Estimates, from a fitted model

As a reference point, Hg₀.₀₄Cd₀.₉₆RbN has an ML-estimated band gap of 0.96 eV.
Worth remembering: MgFe₂MoH₂O₈ has an ML-estimated modulus of compression of 91 GPa.
ML-estimated thermal conductivity k (Pb0.9Sn0.1S): 2.11 W/(m K)
ML-estimated bulk modulus of Nb₀.₅₃Mo₀.₄₇ (space group Im-3m) is 217 GPa at RT.
It is known that GdZnB₅O₁₀ has an ML-estimated dielectric constant of 8.
K₉SbTe₆ displays an ML-estimated thermal conductivity k of 0.0060 W/(cm K).
The ML-estimated volume per atom V₀ of LiSnPdSi lies near 16.72 Å³.
Te₁₀SP₇ / ML-estimated volume per atom / 29.3 Å³